Estimates from a network trained on simulations for materials that may not exist (not simulated directly):

| Crystal | Symmetry | Functional | Electronic part of the relative permittivity (ε_el) |
|---|---|---|---|
| NiBr2 | P63mc | ML-r²SCAN and r²SCAN+rVV10 | 4.5 |